# ML estimates for real and hypothetical materials

Ca2RhGe3 [Fmmm] was studied in ML-DFT-r2SCAN, where its formation energy per atom equals -0.68 eV per atom.
Within ML-r2SCAN+rVV10 with HSE06 band edges, Au(001) deposited on antifluorite-structured Li2O(111) is found to have a Schottky barrier Φn of 5.16 eV.
cubic ZnSe(110) grown on tetragonal Sr4As2O(101) was studied in ML-r2SCAN+rVV10 (remark: this method failed a lab check), where its work of interfacial separation equals 0.86 J/m².
Rb2BaThS4 [P2/m] was studied in ML-r2SCAN+rVV10, where its effective mass of electrons equals 0.77 m_0.
The (010) face of HfMg2O4 [#62] (from the bulk band edges) was studied in ML-DFT-HSE06, where its valence band maximum below the vacuum level equals 7.28 eV.
Within ML-r2SCAN+rVV10, the (0001) face of ZrCoBr6 [#163] is found to have a valence band maximum below the vacuum level of 6.87 eV.
Within ML-r2SCAN+rVV10, ZnSnOx glass (Zn:Sn = 71:29) (remark: a learned potential made the glass) is found to have a mass density (ρ) of 6.04 g/cm³.
Within ML-r2SCAN+rVV10, the (01-18) face of IrPrH6 [#166] (remark: 4f levels left out) is found to have a valence band maximum below the vacuum level of 5.92 eV.